Calculated results with some random noise added

Within approximate HSE, a hafnium–beryllium defect pair (Hf_Al–Be_Al) in wurtzite AlN (P6_3mc) is found to have a charge-state transition level (+1/0) referenced to the VBM of 0.57 eV. Within approximate HSE, interstitial potassium diffusion in cubic BN (F-43m) (zinc-blende, q=+1) is found to have a barrier to long-range migration in three dimensions of 1.76 eV. A tantalum–aluminum defect pair (Ta_Hf–Al_Hf) in polar orthorhombic HfO2 (Pca2_1) was studied in approximate HSE (remark: some electrons of Al_Hf–Ta_Hf(-3) may be the host's own), where its charge-state transition level (-2/-3) referenced to the VBM equals 5.55 eV. Within approximate HSE, Zn on In's site next to Zr on In's site in bixbyite In2O3 (Ia-3) is found to have a charge-state transition level (+1/0) referenced to the VBM of 0.44 eV. C on Si's site next to Si on C's site in 4H-SiC (P63mc) was studied in approximate HSE, where its association energy ((C_Si–Si_C)[+1] from C_Si[0] + Si_C[+1], energy released on pairing) equals 2.72 eV. Within approximate HSE, a vacancy–scandium defect pair (V_O–Sc_Hf) in monoclinic HfZrO4 (Pc) (modeled as an ordered alloy) is found to have a charge-state transition level (+1/0) referenced to the VBM of 4.1 eV. A silicon–aluminum defect pair (Si_i–Al_Si) in c-Si was studied in approximate HSE (remark: Al_Si–Si_i(+1) has rearranged away from the named sites), where its association energy (neutral defects, energy released on pairing) equals 2.01 eV.